Estimates, from a fitted model

Columns: ML-estimated formation energy [eV per atom]; ML-estimated room-temperature thermal conductivity [W/mK]
Sc3GeSe2: -1.6, 23.6
Cl24Fe3GaSe3: -0.78, 1.15
SnCo4Zr: -0.32, 9.7
MgFe: 0.06, 24.6
GaITe: -0.54, 1.81
S2Ru2O: -0.67, 7.5
Co2PtSn: -0.21, 40.3
Ti6Li2Se13 [C2/m]: -1.3, 0.92
Ag2FeGeS4 [I-42m]: -0.42, 0.87
Cd0.81Zn0.19O [Fm-3m]: -1.4, 4.28
LaAg3Cl6: -1.5, 0.307
Cr0.1362Yb0.8368S: -2.2, 1.82
GeRu5: -0.03, 15.0
In5Rb3Sb3As3: -0.39, 1.26
MoNa3N3: -0.47, 4.07
AgNa2I3: -1.1, 0.392